Calculated results with some random noise added

At the approximate HSE06 hybrid DFT level, Ge on Y's site next to a vacancy of O in cubic Y2O3 in Ia-3 (remark: some electrons of Ge_Y(-2) may be the host's own) shows a binding energy (positive if they attract) (Ge_Y(-2) + v_O(0) → Ge_Y–v_O(-2)) of 1.7 eV.